These calculated values have been blurred a little, so none is exact.

The approximate r2SCAN lowest obtained energy ΔE_min at 3.3 Å defect spacing and charge -1, measured from the closest-pair configuration for the S_O-Be_Ga associate in beta-Ga2O3 (C2/m) is 0.42 eV.
System: cubic BaTe(100) with a tetragonal Ba4Sb2O(101) overlayer; functional: approximate r2SCAN+rVV10 with HSE06 band edges; conduction band offset of Ba4Sb2O with respect to BaTe: 0.49 eV.
The E(solute at interface) − E(solute in bulk GaSb) that approximate HSE06 assigns to sulfur substituted for antimony at the interface of InAs grown on GaSb(001) (1.33×10¹⁴ atoms/cm²) is about -0.30 eV.
Method: approximate r2SCAN (VASP, relaxed); property: change in n-type Schottky barrier height; structure: substitutional Ga at the Ge site with 8 Ti and 1 Si neighbours (site 13) in the amorphous layer of the a-Ti0.50(Si,Ge)0.50/Si0.5Ge0.5 contact (sample 3); value: 0.1 eV.
The approximate HSE06 migration barrier E_m in the [1 0 1] direction for interstitial Cr diffusion in monoclinic O2Zr (charge state +3, unpaired electrons: 3) is about 2.2 eV.
System: the interface of InAs with Hg0.4375Cd0.0625Mg0.5S0.4375Te0.5625 on InAs(110) (remark: this method failed a lab check: barrier for electrons); functional: approximate HSE06 with spin–orbit coupling; conduction band offset of Hg0.4375Cd0.0625Mg0.5S0.4375Te0.5625 with respect to InAs: about 0.5 eV.
At the approximate r2SCAN level, the grain boundary segregation free energy for Ta with Zr in solid solution (700 K) is -0.95 eV.
With exchange and correlation described by approximate r2SCAN+rVV10 with HSE06 band edges, the valence band offset of HfSe2 with respect to BiOCl for the 2D heterostructure BiOCl/HfSe2 (remark: this method failed a lab check: barrier for holes) is about 1.88 eV.
Approximate HSE06 puts the pairing energy for (Ti_Al-Y_Al)⁻² from Ti_Al⁻¹ + Y_Al⁰ + e⁻ (energy cost of separating the pair) for Ti on Al's site next to Y on Al's site in alpha-Al2O3 (R-3c) at 0.54 eV.
Note on interstitial P diffusion in 4H-CSi (charge state +3): migration barrier in the (0 0 1) plane with approximate HSE06 is 1.76 eV.
The value we adopt for the approximate HSE06 pairing energy for neutral pair from neutral constituents (energy cost of separating the pair) of the O_i-P_C associate in 4H-CSi (P6_3mc) is 0.3 eV.
The approximate r2SCAN+rVV10 with HSE06 band edges result for the conduction band offset of CH with respect to AlOCl of the 2D heterostructure CH/AlOCl is about 0.0 eV.
